{"compound": "a-(B2O3)0.57(K2O)0.25(Ta2O5)0.18", "method": "ML-r2SCAN+rVV10", "remark": "a learned potential made the glass", "density [g/cm³]": 3.44}